Approximate values: calculated results with some random noise added.

Turning to Ge/Al0.4375Ga0.5625As, (110) orientation, at the in-plane lattice constant of GaAs, the approximate HSE06+SOC hole barrier from the first layer into the second amounts to about 0.72 eV.
Within the approximate dielectric-dependent hybrid+SOC approximation, the hole barrier from the first layer into the second for β-Al0.5In0.25Ga1.25O3/β-Al0.5Ga1.5O3, (−201) orientation, at the in-plane lattice constant of β-Ga2O3 (remark: this method failed a lab check: barrier for holes) takes the value about 0.44 eV.
For In0.5Al0.1875Ga0.3125As0.375P0.625/InP, (001) orientation, at the in-plane lattice constant of InP, approximate HSE06+SOC gives the hole barrier from the first layer into the second as about 0.12 eV.
The hole barrier from the first layer into the second for In0.25Al0.625Ga0.125As/In0.75Al0.25As on InP(001), according to approximate HSE06+SOC, is -0.28 eV.
Approximate HSE06+SOC puts the hole barrier from the first layer into the second for AlAs0.8125Sb0.1875/GaAs, (110) orientation, at the in-plane lattice constant of GaAs at about 0.0 eV.
